Compound	Symmetry	Method	Cohesive energy E_c [eV per atom]
cubic Ba2TiSb2IrAu	Fm-3m	ML-r²SCAN+rVV10	4.5